Within ML-r2SCAN, crystalline Ta3Zr on amorphous ZrO2 (remark: a learned potential made the glass) is found to have an unrelaxed work of separation of 3.75 J m⁻².

Within ML-r2SCAN, crystalline PbAlN2 on amorphous ZrO2 with 7 O/nm² between them (remark: a learned potential made the glass) is found to have an unrelaxed work of separation of 3.19 J m⁻².

the ZrO₂/crystalline RuTi interface was studied in ML-r2SCAN (remark: a learned potential made the glass), where its unrelaxed work of separation equals 3.98 J m⁻².

Within ML-r2SCAN, the Al₂O₃/crystalline Nb₃TiN₄ interface, with 2 interfacial O atoms per nm² (remark: a learned potential made the glass) is found to have an unrelaxed work of separation of 2.91 J m⁻².

the HfO₂/CaLa interface was studied in ML-r2SCAN (remark: a learned potential made the glass), where its unrelaxed work of separation equals 2.99 J m⁻².

Within ML-r2SCAN, the HfO₂/TiZr interface, with 2 interfacial O atoms per nm² (remark: a learned potential made the glass) is found to have an unrelaxed work of separation of 3.98 J m⁻².

Within ML-r2SCAN, the HfO₂/CdRu interface (remark: a learned potential made the glass) is found to have an unrelaxed work of separation of 0.62 J m⁻².

V3Ba on amorphous Al2O3 was studied in ML-r2SCAN (remark: a learned potential made the glass), where its unrelaxed work of separation equals 2.00 J m⁻².